Estimated by a model fitted to DFT

Task: estimate the ML-predicted r²SCAN+rVV10 result for a Zr2Se (100) [Pnnm]/iridium (111) [Fm-3m] stack.
Answer: work of separation per unit area 3.3 J m⁻²